Surrogate-model predictions

{"compound": "monoclinic HfO2", "space_group": "P21/c", "system": "nearest-neighbor pair of a Mn interstitial and an In atom occupying a Hf site", "method": "ML-estimated HSE06", "energy lowering upon pairing, In_Hf(-1) + Mn_i(+4) → In_Hf–Mn_i(+3) [eV]": 1.39}
{"compound": "β-Ga2O3", "space_group": "C2/m", "system": "O interstitial adjacent to one Y atom in place of a host Ga atom", "method": "ML-estimated HSE06", "complex binding energy for total charge +2 [eV]": 0.74}